Task: estimate the ML-r2SCAN result for NiSc2NbN4 in P2/m.
Answer: ε_2^inter(0.75 eV) 9.2